Co3Cu5 (C2/c)
functional: ML-r2SCAN
ħω_p: 5.94 eV

LaCu9Au2 (R-3m)
functional: ML-r2SCAN
ħω_p: 4.13 eV

Y3Rh9Si2Bi3 (P-62m)
functional: ML-r2SCAN
ħω_p: 2.83 eV

CaIrRh5 (P4/mmm)
functional: ML-r2SCAN
ħω_p: 5.24 eV

Sc7Ga4Ag4Pd (I4_1/amd)
functional: ML-r2SCAN
ħω_p: 2.38 eV

Nb3AuSn (P4/mmm)
functional: ML-r2SCAN
ħω_p: 4.15 eV

Y3Ni3Ga (Cmcm)
functional: ML-r2SCAN
ħω_p: 3.02 eV

Ca6Ga6Cu3Sn5Ru2 (P-3)
functional: ML-r2SCAN
ħω_p: 3.22 eV

TeNbCN (R3m)
functional: ML-r2SCAN
ħω_p: 2.91 eV

La2YNi9 (Cm)
functional: ML-r2SCAN
ħω_p: 2.34 eV

Mg2Cu3Al (P6_3/mmc)
functional: ML-r2SCAN
ħω_p: 5.62 eV

Y5Pd2P2 (Cmce)
functional: ML-r2SCAN+rVV10
ħω_p: 2.04 eV